Properties predicted by machine learning for possibly hypothetical materials

According to ML-HSE06+SOC, AlSb/Al0.125Ga0.875As0.1875Sb0.8125 on GaAs(001) (remark: this method failed a lab check) has a valence band discontinuity ΔE_v (positive if higher in the first layer) of -0.2 eV.